amorphous Al73Si16Zr11 oxynitride with 6% N; ML-r2SCAN with HSE06's shift (remark: a learned potential made the glass; this method failed a lab check); estimated Tauc optical gap: 5.23 eV